A machine-learned model estimated all of the following values to approximate the stated functional; they are not calculations or measurements. Some random noise has been added.

The surrogate HSE06 prediction for the binding energy (neutral pair from neutral constituents, energy cost of separating the pair) of the B self-interstitial paired with a Ru-for-B substitution (B_i–Ru_B) in zinc-blende BN is about 0.30 eV.
The predicted segregation energy (minimum dopant energy over interface sites minus its energy within the semiconductor) for a single manganese interstitial at the junction of ZrRh$_3$ and Si(001) (remark: an idealized interface), using surrogate r2SCAN, is about -1.95 eV.
According to surrogate HSE06, the complex binding energy (positive if bound) for neutral pair from neutral constituents for Re on Si's site next to Zn on Si's site in zinc-blende SiGe (F-43m, an ordered alloy) equals 0.49 eV.
Turning to Br on N's site next to interstitial B in beta-Si3N4 (P63/m), the surrogate HSE06 binding energy (positive if they attract) (between neutral defects) amounts to 0.4 eV.
In the case of interstitial nickel at the interface of Nb$_3$Rh (relaxed from COD 1538197) on SiGe(110) (remark: an idealized interface), the dopant segregation energy from surrogate r2SCAN is about -2.6 eV.
What does surrogate HSE06 give for the association energy for neutral pair from neutral constituents (positive = bound) of the complex formed by an Au interstitial and a Fe-on-Si substitution in zinc-blende SiGe (compositionally ordered alloy)? 2.46 eV.
If surrogate HSE06 is used for a vacancy decorated with three Ga on adjacent substitutional sites in diamond cubic elemental silicon with an interstitial gold atom attached, the resulting capture energy (drop in energy on adding one neutral interstitial to the neutral cluster) is 4.4 eV.
Surrogate HSE06 | the Li_Ge–Zr_i pair in zinc-blende Si0.5Ge0.5 (ordered arrangement of the alloy atoms) | E_bind (neutral defects, energy released on pairing) | 2.80 eV
Question: For substitutional phosphorus placed at the ScAs (rock salt)-on-Ge(111) interface (remark: an idealized interface), what is the segregation energy in surrogate r2SCAN? Answer: -0.4 eV.
The value we adopt for the surrogate r2SCAN segregation energy per atom (most stable interface position minus a position inside the semiconductor) of the B_Ge substitutional defect at the plane of contact between Tl and Ge(110) (remark: an idealized interface) is -0.32 eV.
The E_b for neutral pair from neutral constituents (isolated defects minus complex) for interstitial Au next to interstitial Zr in zinc-blende GaP (F-43m), according to surrogate HSE06, is about 1.9 eV.
The entry for one scandium atom in an interstitial position at the junction of a-B$_{0.9}$Hf$_{0.1}$O$_{1.55}$ and Si(001) (remark: an idealized interface; a learned potential made the glass) records the surrogate r2SCAN segregation energy (negative when the best interface site is more stable than a site inside the semiconductor) as -2.7 eV.
The value we adopt for the surrogate r2SCAN+rVV10 impurity-modified work of separation of the interface between Ag(111) and B-ended TaB$_2$(0001) containing hydrogen at a coverage of 1/3 ML (remark: this method has passed no lab check, and failed one on pairs that react) is about 1.95 J/m^2.
We consider the Be_Si substitutional defect at the interface of Si(111) with an overlayer of NbO (remark: an idealized interface), for which the surrogate r2SCAN interfacial dopant segregation energy is -2.90 eV.
